Estimated by a model fitted to DFT

We ran ML-HSE06 on a complex of a silver-on-hafnium substitution and a rhenium-on-hafnium substitution in monoclinic hafnium oxide (remark: shallow levels aren't counted) and found that its charge-state transition level (4−/3−) referenced to the VBM is 5.47 eV.